Estimated by a model fitted to DFT

Task: estimate the ML-HSE06 result for the H_i defect and the Li_i defect on neighbouring sites in cubic diamond (C).
Answer: pair binding energy (H_i(0) + Li_i(+1) → H_i–Li_i(+1)) 1.02 eV

Task: estimate the ML-estimated HSE06 result for the nearest-neighbour configuration of C occupying one N site and one Cu atom in place of a host Si atom in sinoite (Si2N2O).
Answer: binding energy of the pair in charge state -4 -2 eV

Task: estimate the surrogate HSE06 result for substitutional Cd on the Si site and N at an interstitial site on neighbouring sites in α-quartz SiO2 (space group P3221) (remark: shallow levels aren't counted).
Answer: -1/-2 level, VBM-referenced 5.53 eV

Q: What does surrogate HSE06 give for Sr in place of one Zr atom beside C on the Zr site in monoclinic ZrO2 (remark: shallow levels aren't counted)?
A: The ε(0/-2) above the valence band maximum is 1.68 eV.

Q: What does surrogate HSE06 give for a N_O substitution beside a Fe_Al substitution in α-Al2O3 (remark: shallow levels aren't counted)?
A: The (+4/+3) level measured from the valence band maximum is 0.32 eV.

Q: What does estimated HSE06 give for Cl replacing an O atom paired with interstitial Mn in wurtzite ZnO (space group P63mc) (remark: shallow levels aren't counted)?
A: The CBM-referenced depth of ε(+3/+2) is 1.49 eV.

Q: What does ML-estimated HSE06 give for an extra, interstitial Cu atom next to an extra, interstitial Li atom in monoclinic HfO2 (space group P21/c)?
A: The charge-conserving binding energy for Cu_i(-1) + Li_i(-1) → Cu_i–Li_i(-2) is 0.32 eV.

Q: What does ML-estimated HSE06 give for mobile interstitial As with charge +1 in WS2 (bulk 2H)?
A: The activation energy for migration is 0.91 eV.

Q: What does ML-estimated HSE06 give for N in place of one O atom next to P replacing a Ti atom in rutile TiO2 (remark: shallow levels aren't counted)?
A: The CBM-referenced depth of ε(+4/0) is 1.74 eV.

Task: estimate the surrogate HSE06 result for substitutional Zr on the Sc site paired with Ba on the Sc sublattice at nearest-neighbour distance in C-type Sc2O3 (remark: shallow levels aren't counted).
Answer: energy of the +2/+1 transition above the valence band top 0.63 eV

Task: estimate the ML-r2SCAN result for the 0 state of interstitially diffusing Co in zinc-blende ZnTe.
Answer: migration enthalpy 0.29 eV

Q: What does ML-estimated HSE06 give for the first-neighbour pair formed by a single Mn interstitial and Li on the Ga sublattice in monoclinic Ga2O3?
A: The binding energy (Fermi level at the conduction band's bottom) is 1.06 eV.